{"compound": "orthorhombic Mn2Ni3MgO8", "space_group": "Imm2", "method": "ML-r²SCAN+U", "remark": "without LO-TO splitting", "ω_max(Γ) [cm⁻¹]": 677}
{"compound": "ZrIr3/ZnTe(001) Schottky junction", "method": "ML-DFT (r2SCAN)", "γ_int [J m⁻²]": 0.87}